# Estimates from a network trained on simulations (not simulated directly)

ML-r2SCAN run on Sb2IrCo (Pm) finished: magnitude of the spin polarization at the Fermi level = 0.3 %